Machine-learning estimates, not calculations

ML-estimated r2SCAN+rVV10 gives Fm-3m HgPo(110) on Fd-3m C(111) (remark: this method failed a lab check: work of separation) a work of separation of 2.07 J m-2.
ML-estimated r2SCAN+rVV10 gives Im3̄m Li(100) grown on Pnma Sr₃SiO(010) (remark: this method failed a lab check: work of separation) a work of separation of 1.01 J m-2.
ML-estimated r2SCAN+rVV10 gives Pm3̄m HfRu(110) grown on Aem2 Bi₂TeO₅(100) (remark: this method failed a lab check: work of separation) a work of separation of 2.69 J m-2.
ML-estimated r2SCAN+rVV10 gives Pnnm RuSb₂(110) grown on P4̄m2 Ga₂AsP(100) [zincblende (110)] a work of separation of 0.8 J m-2.
ML-estimated r2SCAN+rVV10 gives Fd3̄m MgRh₂O₄(111) grown on P6₃/m Ba₄Ta₂O₉(0001) a work of separation of 1.87 J m-2.
ML-estimated r2SCAN+rVV10 predicts that Fd3̄m NdMg₂(111) grown on Fm3̄m Au(111) has a work of separation of 2.79 J m-2.
ML-estimated r2SCAN+rVV10 predicts that I4/mmm TaNi₂(001) grown on I4/mcm Hf₂Si(101) has a work of separation of 4.48 J m-2.
ML-estimated r2SCAN+rVV10 gives P4/nmm ZrSiS(001) grown on C2/m Ni₃Sn₄(100) a work of separation of 1.54 J m-2.
ML-estimated r2SCAN+rVV10 gives Fm3̄m Al(111) grown on Fm3̄m LiI(110) (remark: this method failed a lab check: work of separation) a work of separation of 0.29 J m-2.
ML-estimated r2SCAN+rVV10 gives Ga(010) on InTaO4(010) (wolframite structure) (remark: this method failed a lab check: a work of adhesion's change between two substrates) a work of separation of 1.31 J m-2.
ML-estimated r2SCAN+rVV10 predicts that Pnma BaH₂(001) grown on P6₃mc BeO(101̄0) has a work of separation of 0.68 J m-2.
ML-estimated r2SCAN+rVV10 predicts that R3̄m MoB₂(101̄1) grown on C2/m Ni₃Sn₄(201̄) has a work of separation of 3.19 J m-2.
ML-estimated r2SCAN+rVV10 predicts that P4/nmm BiOF(001) grown on I4̄ ZnAl₂Se₄(001) has a work of separation of 0.6 J m-2.
ML-estimated r2SCAN+rVV10 gives Fm3̄m Ni(100) grown on Pmmn Cu₃Sn(001) a work of separation of 3.13 J m-2.
ML-estimated r2SCAN+rVV10 gives I4/mmm TiGa₃(001) grown on I4₁/amd HfSiO₄(101) (remark: this method failed a lab check: work of separation) a work of separation of 1.55 J m-2.
ML-estimated r2SCAN+rVV10 predicts that C2/c Cu6Sn5(100) on F-43m VFeSb(110) (remark: this method failed a lab check: work of separation) has a work of separation of 2.29 J m-2.
ML-estimated r2SCAN+rVV10 gives Pm3̄m LaPb₃(110) grown on Pbam Pb₃O₄(100) (remark: this method failed a lab check: work of separation) a work of separation of 2.1 J m-2.
ML-estimated r2SCAN+rVV10 gives a film of CuPd(110) on TaSi₂(101̄1) (remark: this method has passed no lab check, and failed one on pairs that react) a work of separation of 3.95 J m-2.
ML-estimated r2SCAN+rVV10 predicts that R3̄m RbSmSe₂(0001) grown on Fd3̄m Si(111) has a work of separation of 0.42 J m-2.
ML-estimated r2SCAN+rVV10 gives Fd-3m NdPt2(100) on Fm-3m Ir(110) a work of separation of 4.46 J m-2.
ML-estimated r2SCAN+rVV10 gives a film of Pb(111) on TiAl-terminated Ti₃AlC(001) (remark: this method has passed no lab check, and failed one on pairs that react) a work of separation of 1.69 J m-2.
ML-estimated r2SCAN+rVV10 predicts that Im3̄m W(111) grown on P4₂/mnm SnO₂(100) (remark: this method failed a lab check: work of separation) has a work of separation of 3.12 J m-2.
ML-estimated r2SCAN+rVV10 gives R3̄m LiPb(011̄2) grown on Ibam Ba₂ZnAs₂(010) (remark: this method failed a lab check: work of separation) a work of separation of 0.66 J m-2.
ML-estimated r2SCAN+rVV10 predicts that Pm3̄m NdCd(100) grown on Pbcn W₂C(010) has a work of separation of 3.84 J m-2.